Estimated by a model fitted to DFT

We ran ML-estimated r2SCAN+rVV10 on Fm-3m VN(100) on P-4m2 CdZnTe2(100) [zincblende (110)] (remark: this method failed a lab check: work of separation) and found that its work of separation is 0.47 J m⁻².